crystal	space group	functional	remark	result
K2 Pb1 Te2	No. 14	ML-r²SCAN+rVV10	-	formation energy per atom -0.9 eV/atom
In2 O6 Pr1 Sc1	No. 146	ML-r²SCAN+U	without LO-TO splitting	highest-frequency Γ mode without LO–TO splitting 620 cm⁻¹
Ba2 Cu1 O10 Pt1 Y4	No. 65	ML-r²SCAN+U	without LO-TO splitting	highest-frequency Γ mode without LO–TO splitting 715 cm⁻¹
2L-MgS	-	ML-r²SCAN+rVV10	this method failed a lab check	reversible work of separation per unit interface area 0.29 J/m^2